We used a machine-learned model to estimate what the named method would give for every value below; these are not calculations or measurements. Some random noise has been added.

Estimated complex binding energy (sum of the two neutral formation energies minus that of the neutral pair) for the B_Ge substitutional defect and the Ru_Ge substitutional defect on neighbouring sites in germanium (ML-HSE06): about 0.1 eV.
The ML-HSE06 functional places the association energy (energy released on pairing, with all species neutral) for the Mn interstitial next to substitutional Ba on the Ge site in Ge at about 2.19 eV.
[ML-HSE06] The stepwise interstitial binding energy for an extra Pt atom between lattice sites attached to a complex of one vacancy and two Zn on adjoining lattice sites in germanium (remark: all defects neutral) is 3.5 eV.
For reference, the ML-HSE06 interstitial-to-cluster binding energy for one C atom in an interstitial position added to a single S4V defect in germanium (remark: all defects neutral) is 1.1 eV.
Next is Hf at an interstitial site and Co at a site normally held by Ge side by side in germanium, where ML-HSE06 puts the defect-pair binding energy (all species neutral, positive for attraction) at 2.2 eV.
Question: For germanium containing Ni at an interstitial site attached to a complex of one vacancy and four In on adjoining lattice sites, what is the attachment energy (one extra neutral interstitial joining a neutral cluster, positive if bound) in ML-HSE06? Answer: 1.01 eV.
Checked the ML-HSE06 interstitial-to-cluster binding energy for vanadium at an interstitial site added to a complex of one vacancy and two Mg on adjoining lattice sites in germanium (remark: all defects neutral) and got 2.5 eV.
If ML-HSE06 is used for the Nb_i defect next to substitutional Sc on the Ge site in SiGe, ordered as zinc blende (the real alloy is random), the resulting neutral complex binding energy is about 1.9 eV.
